Surrogate-model predictions

1. YCu5(0001) (P6/mmm)/MoO2(100) (P21/c): ML-estimated r²SCAN+rVV10 separation work 2.15 J/m²
2. YGe3(001) (Cmcm)/Rb2Se3(110) (Cmc21): ML-estimated r²SCAN+rVV10 (remark: this method failed a lab check: work of separation) separation work 0.79 J/m²
3. Ra(110) (Im-3m)/Ni3P(100) (I-4): ML-estimated r²SCAN+rVV10 separation work 2.09 J/m²
4. Ru5Si3(010) (Pbam)/CaWO4(001) (I41/a): ML-estimated r²SCAN+rVV10 (remark: this method failed a lab check: work of separation) separation work 1 J/m²
5. Nb6C5(110) (C2/m)/Au(110) (Fm-3m): ML-estimated r²SCAN+rVV10 separation work 3.05 J/m²
6. P213 PdGa(100) on Fd-3m La2Sn2O7(100): ML-estimated r²SCAN+rVV10 (remark: this method failed a lab check: work of separation) separation work 1.4 J/m²
7. Ni3Se2(01-12) (R32)/InAs(100) (F-43m): ML-estimated r²SCAN+rVV10 (remark: this method failed a lab check: work of separation) separation work 1.61 J/m²
8. R-3m SnSb2Te4(0001) on P42/nmc ZrO2(101): ML-estimated r²SCAN+rVV10 separation work 0.33 J/m²
9. TaBO4(110) (I41/amd)/GaN(110) (F-43m): ML-estimated r²SCAN+rVV10 separation work 1.03 J/m²
10. Pm-3m NbIr3(111) on I4/mmm Na2HgO2(110): ML-estimated r²SCAN+rVV10 (remark: this method failed a lab check: work of separation) separation work 2.27 J/m²
11. MoO2(10-1) (P21/c)/TlF3(010) (Pnma): ML-estimated r²SCAN+rVV10 (remark: this method failed a lab check: work of separation) separation work 1.05 J/m²
12. Fm-3m Pt(111) on C2/m NbAs2(001): ML-estimated r²SCAN+rVV10 separation work 4.03 J/m²